Neural-network predictions

ML-r2SCAN with HSE06 band edges gives interstitial O in ZnSr₂O₃ [#215] (remark: further charges may be stable) a transition level above valence band (0/-1) of 2.00 eV.
ML-r2SCAN+rVV10 gives C₁₂H₁₁I₂N₂OAc [#2] a predicted band gap of 2.51 eV.
ML-r2SCAN+rVV10 gives cubic Xe (111)/PbFCl-type NdSF (001) (remark: this method failed a lab check) a work of separation of 0.18 J/m².
ML-r2SCAN gives Cu₂Pt₅Ni₂ [#12] a shear modulus of 79 GPa.
ML-r2SCAN predicts that amorphous Al₂O₃-HfO₂-TiO₂ (molar ratio 24.2:38.5:37.3) (remark: a learned potential made the glass) has a static dielectric constant of 17.0.
ML-r2SCAN with HSE06 band edges gives Cl on O's site in Sr4Hf3O10 [Fmm2] (remark: further charges may be stable) a transition level above valence band (+1/0) of 5.27 eV.
ML-r2SCAN+rVV10 with HSE06 band edges predicts that a Cd-on-Al antisite defect in AlCd₂AgO₄ [#121] (remark: further charges may be stable) has a transition level above valence band (0/-1) of 1.08 eV.
ML-r2SCAN+U predicts that SrMnGeO5 [C2/c] has a bulk modulus of 136 GPa.